These calculated values have been blurred a little, so none is exact.

Density functional theory with approximate HSE puts the trap level Et − Ev (1+/1−) for the N_As–Te_As center in cubic gallium arsenide (remark: the host may rearrange around N_As–Te_As(-1); at or just beyond a band edge in HSE06) at 1.7 eV.
With approximate HSE, the trap level Et − Ev (2−/3−) for Zn on Al's site next to a vacancy of Al in α-Al2O3 (R-3c) (remark: Zn_Al–v_Al can rearrange into a lower defect) is 1.95 eV.
Within the approximate PBE0 approximation, the trap level Et − Ev (0/1−) for the C_O–Mg_Al center in sapphire (alumina) takes the value about 3.75 eV.
Going by approximate HSE, the trap level Et − Ev (1+/0) for the Si_C–Ti_Si center in 4H-silicon carbide should be 0.5 eV.
In the approximate r²SCAN description of the F_O–Mg_Al center in alpha-alumina, the trap level Et − Ev (0/2−) is about 7.4 eV.
Within approximate PBE0, the trap level Et − Ev (2+/1+) for the Zr_Hf–Cu_i center in monoclinic hafnium oxide comes to 3.14 eV.
Evaluating the trap level Et − Ev (1+/0) for F on O's site next to N on O's site in HfO2 (Pca21) with approximate PBE0 gives 1.8 eV.
